According to an ML model of a learned potential, a-Si10As18Sb12Te26Se34 (at.%) has a dens. of 4.61 g/cm³.

At the ML model of a learned potential level, a-Si28Te72 (at.%) shows a dens. of 4.42 g/cm³.

At the ML model of a learned potential level, a-Ge14Sb16Se70 (at.%) shows a dens. of 4.53 g/cm³.

According to an ML model of a learned potential, amorphous Ta52Se48 oxynitride with 34% N has a dens. of 5.73 g/cm³.

At the ML model of a learned potential level, a-(Al2O3)0.409(Y2O3)0.409(SiO2)0.182 shows a dens. of 4.00 g/cm³.

According to an ML model of a learned potential, a-Si14As9Sb34Te43 (at.%) has a dens. of 5.36 g/cm³.

At the ML model of a learned potential level, amorphous Si70Y20Ge10 oxide shows a dens. of 2.85 g/cm³.

At the ML model of a learned potential level, a-Ce13Ge46Te41 (at.%) shows a dens. of 5.26 g/cm³.

At the ML model of a learned potential level, amorphous Ta45Si31Y14Ti10 oxide shows a dens. of 5.07 g/cm³.

According to an ML model of a learned potential, a-As23Te33Se39S5 (at.%) has a dens. of 4.75 g/cm³.

At the ML model of a learned potential level, amorphous Si59Sr25Al9Ti7 oxide shows a dens. of 2.95 g/cm³.

At the ML model of a learned potential level, a-Ge18S82 (at.%) shows a dens. of 2.22 g/cm³.

At the ML model of a learned potential level, a-Si0.65Ta0.18Al0.17O1.483N0.348 shows a dens. of 3.49 g/cm³.

According to an ML model of a learned potential, a-Ge8As37Te49S6 (at.%) has a dens. of 5.08 g/cm³.

According to an ML model of a learned potential, a-As59Se41 (at.%) has a dens. of 4.32 g/cm³.

At the ML model of a learned potential level, a-(Ta2O5)0.303(SiO2)0.38(MgO)0.211(La2O3)0.106 shows a dens. of 5.58 g/cm³.